# Values estimated by a neural network for possibly hypothetical materials (not simulated directly)

Within ML-r²SCAN, PtGa2 on top of CdTe(001) is found to have an interface energy of 0.73 J/m². Within ML-r²SCAN, LaRu2 on AlN(000-1) is found to have an interface energy of 1.28 J/m². Yb3Ge5 on ZnO(000-1) was studied in ML-r²SCAN, where its interface energy equals -2.47 J/m². Cu2As on InGaAs2(001) was studied in ML-r²SCAN, where its interface energy equals 0.50 J/m². Within ML-r²SCAN, ScGa2 on top of Si(001), with Sr segregated at the interface is found to have an interface energy of 0.66 J/m². ScPd3 on top of AlGaSb2(001) was studied in ML-r²SCAN, where its interface energy equals 0.23 J/m². Within ML-r²SCAN, Sc5Pb3 on top of GaSb(110) is found to have an interface energy of -0.50 J/m². Within ML-r²SCAN, HfRu on top of Si(001) is found to have an interface energy of 0.97 J/m². Within ML-r²SCAN, Hf3Ge2 on top of SiGe(110) is found to have an interface energy of 0.90 J/m². ScNi2Ga on top of GaN(10-10) was studied in ML-r²SCAN, where its interface energy equals 0.27 J/m². Within ML-r²SCAN, AuZn on top of c-BN(001) is found to have an interface energy of 4.63 J/m². Within ML-r²SCAN, ZrNi on top of 3C-SiC(110) is found to have an interface energy of 1.58 J/m². Re2P on top of BeTe(110) was studied in ML-r²SCAN, where its interface energy equals 1.66 J/m². Within ML-r²SCAN, NbIr3 on top of AlGaSb2(001) is found to have an interface energy of 0.87 J/m². Within ML-r²SCAN, Ru on top of diamond(111) is found to have an interface energy of 3.90 J/m². Within ML-r²SCAN, TiRh3 on 6H-SiC(0001) is found to have an interface energy of 0.77 J/m². Within ML-r²SCAN, WIr3 on top of Si(001) is found to have an interface energy of 0.11 J/m². Within ML-r²SCAN, ScNi2 on top of β-Ga2O3(001) is found to have an interface energy of -2.00 J/m². Within ML-r²SCAN, La5Si3 on top of 6H-SiC(000-1) is found to have an interface energy of 1.52 J/m². Within ML-r²SCAN, Ti2Ga3 on top of SiGe(110) is found to have an interface energy of 0.77 J/m². Within ML-r²SCAN, Nb on BAs(110) is found to have an interface energy of 0.35 J/m². Within ML-r²SCAN, Hf3Rh5 on ZnS(001) is found to have an interface energy of 0.77 J/m². SrSi on InAs(001) was studied in ML-r²SCAN, where its interface energy equals -0.70 J/m². NbB2 on top of CdTe(001) was studied in ML-r²SCAN, where its interface energy equals 1.25 J/m².